Estimated by a model fitted to DFT

[ML-estimated HSE] monoclinic HfO2 (P21/c), Zr on Hf's site next to interstitial Fe (remark: shallow levels aren't counted): donor level (+1/0) above Ev = 3.59 eV